At the ML-r2SCAN+rVV10 level, a film of Au(111) on NaCl(001) (rock salt type) shows an interfacial distance of 3.15 Å.